Ba24HgHf5O36 [P-1], (2-10) facet by ML-r2SCAN meta-GGA -> surface formation energy 0.7 J m⁻²
SiO2/Mo3Ta interface by ML-r2SCAN meta-GGA (remark: a learned potential made the glass; this method failed a lab check) -> EWF 4.0 eV
melt-quenched amorphous Se76Bi15S9 by ML-r2SCAN+rVV10 (remark: a learned potential made the glass) -> mass per unit volume 4.7 g cm⁻³
amorphous La54Al31Si15 oxide by ML-r2SCAN meta-GGA (remark: a learned potential made the glass) -> formation energy -3.4 eV/atom
HoTaO4 [C2/c], N_O center by ML-HSE06 hybrid DFT (remark: further charges may be stable; 4f levels left out) -> (+/0) thermodynamic transition level above the valence band edge 1.7 eV
Sc3ThN4 [Cmmm], (130) facet by ML-r2SCAN meta-GGA -> work function 1.8 eV
CuSi23O48 [C2] by ML-HSE06 hybrid DFT -> high-frequency dielectric constant 2.5
SrIrO3 [Cmcm], V_O migration, path: the easiest by ML-r2SCAN on a learned potential's paths -> E_mig 2.4 eV
FeGa2(AsO4)3 [C2] by ML-HSE06 hybrid DFT -> predicted VBM–CBM gap 4.7 eV
Ag2InCr2O8·2H2O [P-1] by ML-r2SCAN+U -> predicted VBM–CBM gap 1.5 eV
melt-quenched amorphous Ta2O5-La2O3-SiO2 (molar ratio 29.4:29.4:41.3) by ML-r2SCAN meta-GGA (remark: a learned potential made the glass) -> formation energy -3.3 eV/atom
Y2Zn3Pd8Pt3 [P31m] by ML-r2SCAN meta-GGA -> compression modulus 155 GPa